Estimates from a network trained on simulations for possibly hypothetical materials (not first-principles results)

Calculations on Li2BeTiO4 [#20] with ML-r2SCAN yield an isotope-pure κph at room temperature, averaged over directions (BTE, r2SCAN) of 9.3 W/mK.
Calculations on the (121) surface plane of Ba6La8Ag19Ru4 [#87] with ML-r2SCAN yield a r2SCAN-calculated hydrogen adsorption energy ΔE_H of -0.79 eV.
Calculations on a Zn interstitial (Zn_i) in Si5Te6S2 [#87] (optimal growth conditions for forming the defect) with ML-r²SCAN with HSE06 band edges (remark: further charges may be stable) yield a formation energy (EF = Eg/2) of 1.68 eV.
Calculations on amorphous ZrSbSe (atomic ratio Zr:Sb:Se = 12:17:71) with ML-r²SCAN+rVV10 (remark: a learned potential made the glass) yield an elastic modulus (E) of 21.9 GPa.